Estimates from a network trained on simulations for real and hypothetical materials (not calculations)

crystal; space group; theory; D(E_F) [per eV per atom]
intermetallic RhAu2Zn5; I4/mmm; ML-r²SCAN; 0.262
intermetallic Ca5Pt2Au2; Cmce; ML-r²SCAN; 0.448